Surrogate-model predictions

With ML-predicted HSE06, we obtain for P at an O site next to a N interstitial in theta-Al2O3 a binding energy (positive if they attract) (Fermi level at the valence band's top) of 0.29 eV.
Calculations on the Si_Ge substitutional defect immediately neighbouring Y on the Ge sublattice in hexagonal GeO2 with ML-predicted HSE06 (remark: shallow levels aren't counted) yield a thermodynamic 0/-1 level above the valence band of 1.95 eV.
Calculations on the Mg_Si-H_i complex in diamond cubic Si (space group Fd-3m) with estimated HSE06 yield a binding energy (positive if they attract) (Fermi level at the conduction band's bottom) of 1.07 eV.
With estimated HSE06, we obtain for a single K interstitial adjacent to Co at an interstitial site in zinc-blende SiGe (space group F-43m) (an ordered alloy) a binding energy (positive if they attract) (Co_i(0) + K_i(+1) → Co_i–K_i(+1)) of 0.11 eV.
With surrogate HSE06, we obtain for P on the N sublattice paired with the Cl_N substitutional defect at nearest-neighbour distance in wurtzite GaN (space group P63mc) (remark: shallow levels aren't counted) a transition level for +2/0 relative to the VBM of 2.99 eV.
With ML-predicted HSE06, we obtain for W in interstitial configuration, q = +6 in Y3Al5O12 (space group Ia-3d) (garnet) a kinetic barrier to long-range diffusion of 2.04 eV.
With ML-HSE06, we obtain for one Mo atom in place of a host Zr atom paired with the Y-on-Zr substitution at nearest-neighbour distance in monoclinic ZrO2 (remark: shallow levels aren't counted) a depth of the +1/0 level below the CBM of 2.28 eV.
With ML-predicted HSE06, we obtain for Fe on Hf's site next to a vacancy of Hf in HfZrO4 (space group Pc) (an ordered alloy) a binding energy (positive if they attract) (Fe_Hf(-1) + v_Hf(0) → Fe_Hf–v_Hf(-1)) of 0.41 eV.
Calculations on the first-neighbour pair formed by an empty N lattice site and substitutional Ba on the B site in cubic BN with estimated HSE06 (remark: shallow levels aren't counted) yield a E(+2/+1) − E_VBM of 1.4 eV.
Calculations on interstitial zirconium diffusion in SnO (space group P4/nmm) (tetragonal, charge +2) with estimated HSE06 yield a migration barrier of 1.2 eV.
With estimated HSE06, we obtain for the first-neighbour pair formed by F occupying one As site and interstitial H in CuAu-I ordered InGaAs2 (an ordered alloy) a complex binding energy for total charge +1 of 1.14 eV.
With ML-HSE06, we obtain for Ge on Zr's site next to Mo on Si's site in ZrSiO4 (space group I41/amd) (remark: shallow levels aren't counted) a E(+1/0) − E_VBM of 3.7 eV.
Calculations on an extra Co atom between lattice sites directly beside Ga on the Y sublattice in cubic Y2O3 with ML-estimated HSE06 (remark: shallow levels aren't counted) yield a CBM-referenced depth of ε(-1/-2) of 0.54 eV.
With estimated HSE06, we obtain for the first-neighbour pair formed by the Co interstitial and substitutional S on the O site in orthorhombic Si2N2O a fixed-charge binding energy for S_O(0) + Co_i(-1) → S_O–Co_i(-1) of 0.79 eV.
With ML-estimated HSE06, we obtain for C atom at an interstitial site, q = +4 in wurtzite BeO a rate-limiting migration barrier of 2.52 eV.
Calculations on substitutional As on the O site with one Ni atom in an interstitial position as its nearest neighbour in ceria (CeO2) (space group Fm-3m) with ML-HSE06 (remark: shallow levels aren't counted) yield a transition level for +3/+1 relative to the VBM of 1.74 eV.